A fitted model's guesses for known or invented materials:

YCaSi$_2$ (space group Pmc2$_1$) by ML-DFT-r2SCAN → worst-axis resistivity scaling figure of merit ρ$_0$ × λ 53 ×10⁻¹⁶ Ω m²
Sr$_7$Co$_5$ (space group C2/m) by ML-DFT-r2SCAN → worst-axis resistivity scaling figure of merit ρ$_0$ × λ 99 ×10⁻¹⁶ Ω m²
OIr$_2$Au (space group P4/mmm) by ML-DFT-r2SCAN → worst-axis resistivity scaling figure of merit ρ$_0$ × λ 19.2 ×10⁻¹⁶ Ω m²
Pd$_5$HgAs (space group P4/mmm) by ML-DFT-r2SCAN → worst-axis resistivity scaling figure of merit ρ$_0$ × λ 16.8 ×10⁻¹⁶ Ω m²
V2B3 (space group Cmcm) by ML-DFT-r2SCAN → worst-axis resistivity scaling figure of merit ρ$_0$ × λ 13.5 ×10⁻¹⁶ Ω m²
NiRhPt (space group C2/m) by ML-DFT-r2SCAN → worst-axis resistivity scaling figure of merit ρ$_0$ × λ 9.7 ×10⁻¹⁶ Ω m²
Cr$_2$Bi$_3$Te (space group C2/m) by ML-DFT-r2SCAN → worst-axis resistivity scaling figure of merit ρ$_0$ × λ 95 ×10⁻¹⁶ Ω m²
Ca$_{13}$Cu$_2$ (space group P$\bar{1}$) by ML-DFT-r2SCAN → worst-axis resistivity scaling figure of merit ρ$_0$ × λ 25.4 ×10⁻¹⁶ Ω m²
Mn$_2$Fe$_2$ZnIrGa$_2$ (space group P$\bar{4}$m2) by ML-DFT-r2SCAN → worst-axis resistivity scaling figure of merit ρ$_0$ × λ 25.4 ×10⁻¹⁶ Ω m²
Y$_6$RuPd$_5$ (space group Cmmm) by ML-DFT-r2SCAN → worst-axis resistivity scaling figure of merit ρ$_0$ × λ 13.4 ×10⁻¹⁶ Ω m²
Nb4Rh17Te4 (space group Cm) by ML-DFT-r2SCAN → worst-axis resistivity scaling figure of merit ρ$_0$ × λ 62 ×10⁻¹⁶ Ω m²
Y$_2$HgSn (space group Amm2) by ML-DFT-r2SCAN → worst-axis resistivity scaling figure of merit ρ$_0$ × λ 39.7 ×10⁻¹⁶ Ω m²
V$_5$Fe$_6$Ni (space group Immm) by ML-DFT-r2SCAN → worst-axis resistivity scaling figure of merit ρ$_0$ × λ 14.8 ×10⁻¹⁶ Ω m²
Sc$_2$In$_6$NiPd$_3$ (space group Pmm2) by ML-DFT-r2SCAN → worst-axis resistivity scaling figure of merit ρ$_0$ × λ 46.2 ×10⁻¹⁶ Ω m²
Mn4Rh2PdIn (space group R-3m) by ML-DFT-r2SCAN → worst-axis resistivity scaling figure of merit ρ$_0$ × λ 22.6 ×10⁻¹⁶ Ω m²
Mg$_4$Au$_5$Ge (space group P4/mmm) by ML-DFT-r2SCAN → worst-axis resistivity scaling figure of merit ρ$_0$ × λ 16.3 ×10⁻¹⁶ Ω m²